* a-HfO2 with a CoW metal gate: ML-r2SCAN (remark: a learned potential made the glass; this method failed a lab check) effective work function 4.13 eV
* a-ZrO2 with an IrMn metal gate: ML-r2SCAN (remark: a learned potential made the glass; this method failed a lab check) effective work function 4.55 eV
* a-SiO2 with a PtW metal gate: ML-r2SCAN (remark: a learned potential made the glass; this method failed a lab check) effective work function 4.66 eV
* a-HfO2 with a TlRh metal gate: ML-r2SCAN (remark: a learned potential made the glass; this method failed a lab check) effective work function 4.10 eV